Estimated by a model fitted to DFT

* GaN (gallium nitride), vacancy-assisted diffusion of substitutional tungsten on gallium sites, q = -2: ML-predicted HSE06 migration barrier 2.85 eV
* beta-gallium oxide, native oxygen interstitial adjacent to a lithium dopant on a gallium site: ML-HSE06 binding energy of the complex (positive = bound) for n-type limit, EF = Ec -1.02 eV